# A fitted model's guesses for materials that may not exist

When C8H16CdMnN12S8 [I-4, #82] is calculated with ML-r2SCAN+rVV10, the splitting between the top valence band and the next same-spin band is 0.057 eV.

When Ba2SrCaCo2F14 [P2/c, #13] is calculated with ML-r2SCAN+U, the splitting between the top valence band and the next same-spin band is 0.000 eV.

When Ba7Os(BO3)6 [R-3, #148] is calculated with ML-r²SCAN, the splitting between the top valence band and the next same-spin band is 0.621 eV.

When LaCrCl6 [C2, #5] is calculated with ML-r2SCAN+U+rVV10, the splitting between the top valence band and the next same-spin band is 0.065 eV.

When Tl3PbMn2Cl9 [P-3m1, #164] is calculated with ML-r2SCAN+U+rVV10, the splitting between the top valence band and the next same-spin band is 0.049 eV.

We ran ML-r2SCAN+rVV10 on KNa2PuCl6 [R3, #146] and found that its splitting between the top valence band and the next same-spin band is 0.137 eV.

When RuS4O4F6 [P-1, #2] is calculated with ML-r2SCAN+rVV10, the splitting between the top valence band and the next same-spin band is 0.054 eV.

When Fe3CI5 [P-1, #2] is calculated with ML-r2SCAN+U, the splitting between the top valence band and the next same-spin band is 0.033 eV.

When MnVI4 [P2/m, #10] is calculated with ML-r2SCAN+U+rVV10, the splitting between the top valence band and the next same-spin band is 0.004 eV.

We ran ML-r2SCAN+U+rVV10 on Mn13Tl9Br6F33 [P-1, #2] and found that its splitting between the top valence band and the next same-spin band is 0.043 eV.

We ran ML-r²SCAN on K4CaCu2NiF12 [P4/mmm, #123] and found that its splitting between the top valence band and the next same-spin band is 0.280 eV.

When TlVTeO6 [Ima2, #46] is calculated with ML-r2SCAN+U, the splitting between the top valence band and the next same-spin band is 0.017 eV.